# Output of a DFT surrogate for real and hypothetical materials (not first-principles results)

When YNi3 on 4H-SiC(000-1) is calculated with ML-r2SCAN with HSE06 band edges (remark: this method failed a lab check), the n-type SBH is 1.4 eV.
When monolayer GeS on Cr(110) is calculated with ML-r2SCAN+rVV10 with HSE06 band edges (remark: this method failed a lab check), the n-type SBH is 1.2 eV.
We ran ML-r2SCAN+rVV10 with HSE06 band edges on the CuAu(101)–zabuyelite-structured Li<sub>2</sub>CO<sub>3</sub>(001) interface and found that its n-type SBH is 4.3 eV.
When amorphous Si<sub>18</sub>In<sub>47</sub>Se<sub>35</sub> is calculated with ML-r2SCAN+rVV10 (remark: a learned potential made the glass), the formation energy relative to the pure elements is -0.3 eV/atom.